Li8TiO6 [P4/mmm], interstitial H, in the growth that favours it most | ML-r2SCAN with HSE06 band edges (remark: further charges may be stable) | formation energy for EF in the middle of the band gap 1.15 eV
As₂Se₃ [No. 14], zinc incorporated on the arsenic sublattice (Zn(As)) | an ML model of the study of a defect (r2SCAN+rVV10, against HSE06's band edges, with one trapped carrier's self-interaction removed) (remark: further charges may be stable) | ΔHf of the defect at EF = E_VBM + Eg/2 in its most favorable growth limit 0.85 eV